At the ML-r²SCAN level, Ag1 Au1 Na1 Y1 (space group No. 221) shows a percentage of solar radiation absorbed by an opaque slab of 32.5 %.
At the ML-r²SCAN level, Mg2Cu2Ge3 (space group C2/m) shows a percentage of solar radiation absorbed by an opaque slab of 31.7 %.
At the ML-r²SCAN level, Pt2 Sc2 Zn1 (space group No. 71) shows a percentage of solar radiation absorbed by an opaque slab of 44.4 %.
According to ML-r²SCAN, Cu3 Si1 Ta4 (space group No. 123) has a percentage of solar radiation absorbed by an opaque slab of 40.1 %.
At the ML-r²SCAN level, Ag3 Ga3 Ir6 Y4 Zn8 (space group No. 164) shows a percentage of solar radiation absorbed by an opaque slab of 37.1 %.
At the ML-r²SCAN level, Ca4 O3 Y12 Zn2 (space group No. 12) shows a percentage of solar radiation absorbed by an opaque slab of 45.2 %.
According to ML-r²SCAN, Ag2 La1 Pd4 (space group No. 139) has a percentage of solar radiation absorbed by an opaque slab of 43.6 %.
According to ML-r²SCAN, Au7 Cu4 Ga2 (space group No. 71) has a percentage of solar radiation absorbed by an opaque slab of 22.8 %.
According to ML-r²SCAN, Sc2 Si2 Sn3 (space group No. 55) has a percentage of solar radiation absorbed by an opaque slab of 34.9 %.
At the ML-r²SCAN level, Ge1 Sb4 Y5 (space group No. 87) shows a percentage of solar radiation absorbed by an opaque slab of 59.4 %.
According to ML-r²SCAN, Au3 Ba1 Ge1 (space group No. 129) has a percentage of solar radiation absorbed by an opaque slab of 44.2 %.
According to ML-r²SCAN, La1 Mg6 V2 (space group No. 123) has a percentage of solar radiation absorbed by an opaque slab of 30.9 %.
According to ML-r²SCAN, TiNb2Si6 (space group C222) has a percentage of solar radiation absorbed by an opaque slab of 49.6 %.
At the ML-r²SCAN level, C2 Ni3 Ta6 V3 (space group No. 44) shows a percentage of solar radiation absorbed by an opaque slab of 40.5 %.
At the ML-r²SCAN level, Ba1 Ge2 In1 Mg1 (space group No. 119) shows a percentage of solar radiation absorbed by an opaque slab of 48.7 %.
According to ML-r²SCAN, Al4 La1 Ru1 Sn2 (space group No. 123) has a percentage of solar radiation absorbed by an opaque slab of 43.6 %.
According to ML-r²SCAN, Ni2 P2 Pd1 (space group No. 164) has a percentage of solar radiation absorbed by an opaque slab of 40.7 %.
According to ML-r²SCAN, Ba5La2W (space group Cm) has a percentage of solar radiation absorbed by an opaque slab of 44.9 %.
According to ML-r²SCAN, SrNiCuSi (space group P-6m2) has a percentage of solar radiation absorbed by an opaque slab of 41.3 %.
According to ML-r²SCAN, Y3Pt2In (space group Cmmm) has a percentage of solar radiation absorbed by an opaque slab of 42.3 %.
According to ML-r²SCAN, Sb6Fe5Pt (space group Immm) has a percentage of solar radiation absorbed by an opaque slab of 41.9 %.
According to ML-r²SCAN, Ag1 Re1 Sc1 V4 (space group No. 12) has a percentage of solar radiation absorbed by an opaque slab of 39.1 %.
According to ML-r²SCAN, Au1 Ge2 Sr1 Ta10 Zn3 (space group No. 63) has a percentage of solar radiation absorbed by an opaque slab of 43.0 %.
At the ML-r²SCAN level, Al1 La4 Y1 (space group No. 123) shows a percentage of solar radiation absorbed by an opaque slab of 34.6 %.
At the ML-r²SCAN level, Ag3 Mn16 Ta2 Ti3 (space group No. 99) shows a percentage of solar radiation absorbed by an opaque slab of 40.5 %.
According to ML-r²SCAN, Au4 Mn1 Pt3 Rh1 Ti2 (space group No. 123) has a percentage of solar radiation absorbed by an opaque slab of 38.9 %.
At the ML-r²SCAN level, Ag1 As1 F1 Yb1 (space group No. 129) shows a percentage of solar radiation absorbed by an opaque slab of 68.1 %.
At the ML-r²SCAN level, Cu5 Ni1 Sc6 (space group No. 65) shows a percentage of solar radiation absorbed by an opaque slab of 40.3 %.
According to ML-r²SCAN, CaLa3Ga16Ni4 (space group Cmcm) has a percentage of solar radiation absorbed by an opaque slab of 36.7 %.
At the ML-r²SCAN level, Hf2 In1 N1 Ti1 (space group No. 123) shows a percentage of solar radiation absorbed by an opaque slab of 48.0 %.
According to ML-r²SCAN, Ir2 Mg2 Sc3 (space group No. 12) has a percentage of solar radiation absorbed by an opaque slab of 44.6 %.
According to ML-r2SCAN+rVV10, Ba3 Bi3 Sr1 (space group No. 161) has a percentage of solar radiation absorbed by an opaque slab of 68.5 %.